# Machine-learning estimates for real and hypothetical materials

## C3H6FLiO4 [P21/c]
ML-r2SCAN+rVV10 results
effective mass of holes: 15 m0

## triclinic K3YMgP6WO22 [P-1]
ML-DFT (r2SCAN) results
effective mass of holes: 18 m0